1. MgGaAg3B10O19 (Ccc2): ML-DFT (r2SCAN) vibrational Helmholtz energy A_vib at 200 K 103.7 meV per atom
2. monoclinic cadmium thiogallate (CdGa2S4) (C2/c): ML-r2SCAN shifted to the HSE06 gap birefringence value (Δn) at λ = 589 nm 0.044
3. triclinic AmF3 (P-1): ML-r2SCAN+U+rVV10 C13 75 GPa
4. triclinic La2Y3In (P-1): ML-DFT (r2SCAN) C13 20 GPa
5. monoclinic SmO(OH) (P21/m), (100) facet, from the bulk band edges: ML-hybrid DFT (HSE06) (remark: 4f levels left out) CBM depth below vacuum 0.43 eV
6. cubic GaSb(110)/rhombohedral GeSb2Te4(0001): ML-r2SCAN+rVV10 shortest film–substrate distance 3.34 angstrom
7. Co3CuAl2 (Fmmm): ML-DFT (r2SCAN) C13 99 GPa
8. hexagonal Hf2GeGa (P63mc): ML-DFT (r2SCAN) (remark: probably metallic, and in good metals electrons carry most of the heat) κL,min 0.780 W/(m·K)
9. cubic Y6Te3P4 (Pm-3m): ML-r2SCAN+rVV10 reflectivity (550 nm) 33.0 %
10. monoclinic Zn15Ti2O14TeF4 (P2/m): ML-DFT (r2SCAN) Young's modulus 95 GPa
11. tetragonal AlHf4N5 (I4/m): ML-DFT (r2SCAN) cohesive energy (E_coh) 7.07 eV atom⁻¹
12. rhombohedral Ca2Si3S (R3m): ML-DFT (r2SCAN) cohesive energy (E_coh) 4.48 eV atom⁻¹